Rough figures, taken from calculations and perturbed at random

Magnesium hopping via vacancies in Sc2O3 in Ia-3 (bixbyite, on Sc's site, paired with a vacancy of Sc, charge -4) was studied in approximate HSE06 (remark: The guest and the vacancy have formal charges of one sign, so they may repel, and be kept together only by the definition), where its migration barrier (in all three dimensions) equals 2.28 eV. Vacancy-mediated copper diffusion in NiSi2 in Fm-3m (fluorite-type, on Ni's site, paired with a vacancy of Ni) was studied in approximate r2SCAN (remark: In r2SCAN the search met a form with two or more host atoms on other elements' sites, 2.9 eV under the path's top), where its activation energy for migration (in all three dimensions) equals 3.23 eV. Within approximate r2SCAN, Li_i in charge state +1 in TiO2 (anatase) is found to have a hopping barrier for long-range diffusion (in all three dimensions) of 0.35 eV. Within approximate r2SCAN, interstitial W diffusion in HfSiO4 in I41/amd (zircon-type, charge +6) is found to have a migration enthalpy (along [0 0 1]) of 0.99 eV. Within approximate HSE06, interstitial N diffusion in Al2O3 in R-3c (corundum, charge +3) (remark: r2SCAN's barrier changed by +0.36 eV from the smaller supercell to the larger, so it may not be converged in the cell's size) is found to have an energy barrier for diffusion (excluding formation) (in all three dimensions) of 3.06 eV. Within approximate HSE06, Fe atom at an interstitial site with charge +3 in InGaZnO4 (ordered crystalline, unpaired electrons: 5) is found to have a long-range migration barrier (along [0 1 0]) of 0.93 eV. Within approximate r2SCAN, Al_Zn–V_Zn pair in charge state -1 in ZnSe (zinc-blende) is found to have a diffusion barrier (in all three dimensions) of 1.33 eV. Co atom at an interstitial site in charge state +3 in GeO2 in P42/mnm (rutile) was studied in approximate r2SCAN (remark: At the highest saddle the closed shell isn't the lowest electronic state; If the spin changes on the way, to 4 unpaired electrons, the barrier in r2SCAN in the smaller cell could be as low as 1.75 eV; If the spin changes on the way, to 2 unpaired electrons, the barrier in r2SCAN could be as low as 1.59 eV; If the spin changes on the way, to 2 unpaired electrons, the barrier in HSE06 could be as low as 1.46 eV), where its energy barrier for diffusion (excluding formation) (along [1 -1 0]) equals 3.46 eV.